Machine-learning estimates, not calculations

Crystal; Symmetry; System; Functional; Remark; Result
sphalerite-type CdTe; -; As_Te substitutional defect and the Ag_Cd substitutional defect side by side; ML-estimated HSE06; shallow levels aren't counted; -1/-2 charge-state transition energy above the VBM 0.69 eV
InGaZnO4; P2/m; Be_Zn-Mn_In pair, an ordered alloy; ML-estimated HSE06; shallow levels aren't counted; location of ε(+1/0) above the valence band edge 0.93 eV
quartz-type GeO2; -; vacancy on the Ge sublattice next to the Cl interstitial; surrogate HSE06; shallow levels aren't counted; -2/-3 level relative to the VBM 4.43 eV
bixbyite Y2O3; -; Sn on Y's site next to Zn on Y's site; ML-estimated HSE06; shallow levels aren't counted; (+2/+1) level measured from the valence band maximum 0.68 eV
HfZrO4; Pc; La substituting for Zr beside Ag in place of one Zr atom, an ordered alloy; ML-HSE06; shallow levels aren't counted; ε(-1/-2) referenced to the valence band edge 1.21 eV
wurtzite GaN; P63mc; Mn_Ga substitutional defect with one W atom in place of a host Ga atom as its nearest neighbour; ML-HSE06; shallow levels aren't counted; location of ε(+1/0) above the valence band edge 2.44 eV
zinc-blende InP; -; C_In-K_In pair; ML-HSE06; shallow levels aren't counted; transition level for 0/-1 relative to the VBM 0.49 eV
2H-WS2; P63/mmc; nearest-neighbor pair of Y replacing a W atom and a Mo_W substitution; ML-estimated HSE06; shallow levels aren't counted; position of the -1/-2 level above the VBM 0.72 eV
3C-SiC; -; substitutional bismuth on the silicon sublattice paired with nitrogen on the carbon site; ML-estimated HSE06; shallow levels aren't counted; position of the +2/+1 level above the VBM 1.68 eV
diamond; -; nearest-neighbor pair of an oxygen interstitial and copper replacing a carbon atom; surrogate HSE06; shallow levels aren't counted; ε(0/-1) − E_V 2.11 eV
diamond cubic Si; Fd-3m; 1NN complex of an interstitial K atom with the Cl_Si substitutional defect; ML-HSE06; shallow levels aren't counted; transition level above valence band (+2/+1) 0.49 eV
monoclinic ZrO2; P21/c; one Sc atom in place of a host Zr atom paired with an interstitial Na atom at nearest-neighbour distance; estimated HSE06; shallow levels aren't counted; E(+1/0) − E_VBM 0.4 eV